Learned estimates of DFT results for real and hypothetical materials:

ML-r2SCAN meta-GGA run on Y7NiC5 [Cmcm] finished: Im ε_inter at ħω = 2 eV = 13.7
ML-r2SCAN meta-GGA run on tetragonal CuAuSb [P4/nmm, tetragonal] finished: Im ε_inter at ħω = 2 eV = 23.1
ML-r2SCAN meta-GGA run on tetragonal NiSc₂Ga₃ [P4/mmm, tetragonal] finished: Im ε_inter at ħω = 2 eV = 19.7
ML-r2SCAN meta-GGA run on hexagonal LaNi₂Ag₃ [P6/mmm, hexagonal] finished: Im ε_inter at ħω = 2 eV = 16.9
ML-r2SCAN meta-GGA run on monoclinic La₂In₃Nb₂Al [Cm, monoclinic] finished: Im ε_inter at ħω = 2 eV = 22.2
ML-r2SCAN meta-GGA run on tetragonal Y₄Mg₂InBi₆Au₂ [I4mm, tetragonal] finished: Im ε_inter at ħω = 2 eV = 22.3
ML-r2SCAN meta-GGA run on Zn2Ti [Cm] finished: Im ε_inter at ħω = 2 eV = 20.7
ML-r2SCAN meta-GGA run on hexagonal BaSi₄Ir₃Pt [P-6m2, hexagonal] finished: Im ε_inter at ħω = 2 eV = 13.8
ML-r2SCAN meta-GGA run on tetragonal Nb₂MnPd₆ [I-4m2, tetragonal] finished: Im ε_inter at ħω = 2 eV = 27.5
ML-r2SCAN meta-GGA run on rhombohedral LaNi₂V [R-3m, rhombohedral] finished: Im ε_inter at ħω = 2 eV = 23.1
ML-r2SCAN meta-GGA run on monoclinic Ta₃SbPdAu₆ [C2/c, monoclinic] finished: Im ε_inter at ħω = 2 eV = 21.9
ML-r2SCAN meta-GGA run on orthorhombic ScAg₃Sb [Cmcm, orthorhombic] finished: Im ε_inter at ħω = 2 eV = 19.5